compound & space group & functional & shear elastic modulus [GPa] \\
\hline
Ti$_2$Nb$_4$C$_5$ & C2/m, #12 & ML-r2SCAN & 167 \\
TmS2 & P4/nmm & ML-r²SCAN+rVV10 & 53 \\
Co$_7$Cu$_{21}$IrRu$_3$ & Pm, #6 & ML-r2SCAN & 68 \\
CaAuSi3 & I4mm & ML-r2SCAN & 36 \\
RbPaGa$_2$Te$_7$Au$_3$ & P2$_1$, #4 & ML-r²SCAN+rVV10 & 11 \\
NaMoO$_3$ & Im$\bar{3}$, #204 & ML-r2SCAN & 99 \\
Li$_2$FeF$_4$ & P4/mmm, #123 & ML-r2SCAN & 32 \\
Pu$_2$Tl$_3$Ge$_3$PbS$_{15}$ & C2/m, #12 & ML-r2SCAN & 10 \\
CaIn9ZrO15(BO3) & P1 & ML-r2SCAN & 57 \\
CaIr$_2$Zn$_2$B & P4/mmm, #123 & ML-r2SCAN & 82 \\
FeCo$_2$B$_4$Ir & P3m1, #156 & ML-PBEsol & 113 \\
Li3NbAu2C2 & P3m1 & ML-r2SCAN & 47 \\
KZrO$_2$F & Pnma, #62 & ML-r²SCAN+rVV10 & 55 \\
K$_3$BTe$_3$ & I$\bar{4}$2m, #121 & ML-r²SCAN+rVV10 & 7 \\
ordered SrW$_{0.5}$Mo$_{0.5}$O$_3$ & P2$_1$/c, #14 & ML-r²SCAN+U & 72 \\
GdRu4Sn4Zn2 & I-42m & ML-r2SCAN & 61 \\
RbK3Zn2Sn2 & Pm & ML-r2SCAN & 8 \\
CsZr2OTe2 & P4/mmm & ML-PBEsol & 27 \\
Mn2ScSbO6 & C2/c & ML-r2SCAN & 60 \\
beryllium difluoride (BeF$_2$) & Ia$\bar{3}$d, #230 & ML-r2SCAN & 19 \\
MgMn(CO3)2 & R-3 & ML-r²SCAN+U & 58 \\
PtAl6Sn2 & P-62m & ML-r2SCAN & 23 \\
Cs$_2$ZnSnTe$_2$Se$_2$ & I$\bar{4}$2m, #121 & ML-r²SCAN+rVV10 & 13 \\
Pt$_2$HfS$_6$ & P$\bar{1}$, #2 & ML-r2SCAN & 18 \\